Estimates, from a fitted model

# ML-estimated total thermal conductivity [W/(m K)]; ML-estimated formation energy [eV/atom]; ML-estimated atomic volume [Å³ per atom]; ML-estimated melting point [kelvins]
GdCuSO: 2.11 -2.2 15.69 1787
Ti6CdPd3S19: 4.20 -1.0 19.38 1179
Cd0.8Sr0.2F2: 1.54 -2.8 13.51 1288
H2C2BrF3: 1.49 -0.9 13.52 250
In0.8Ga0.2P: 14.8 -0.38 24.3 1295
Cs2YLuF8: 1.60 -4.0 18.51 1253
GaCuP: 4.88 -0.30 16.19 1101
Sr4SiSe6: 0.76 -1.8 27.8 1569
CoNb3.6Ta0.4Se8: 2.06 -0.9 19.66 1540
Cu3SiP7: 3.88 -0.22 16.96 1186
Ni0.85V2Te0.5Se3.5: 2.10 -0.71 18.39 1288
VAuSe2: 1.42 -0.54 18.92 1246
TeS2: 1.79 0.00 26.2 567
TiCd4TeSe5: 0.74 -0.73 27.5 1115
Ga4S3: 1.97 -0.71 20.9 1032
Lu3In5O12 (Ia-3d): 6.9 -2.7 13.16 2271
TiSiSb2: 15.3 -0.39 21.9 1174
Al2Pb2S5: 0.90 -1.0 23.8 1168
La0.8Sc1.2O3: 4.43 -3.9 13.17 2560
Ba4AlTaO8: 1.44 -3.3 15.92 2006
Yb10S3: 1.79 -1.1 29.7 1460
Sm6Er2Se3S2F14: 1.62 -3.7 16.37 1674
In0.47Ga1.53O3: 9.9 -2.2 11.23 2008
FeTa3.9As0.1S8: 2.89 -1.1 17.74 1642